Estimates for ideal, clean interfaces

We ran ML-estimated r2SCAN+rVV10 on RuAl(110)/Ti5Si3(10−10) (Mn5Si3 type) (remark: this method has passed no lab check, and failed one on pairs that react) and found that its interface separation energy is 4.9 J/m².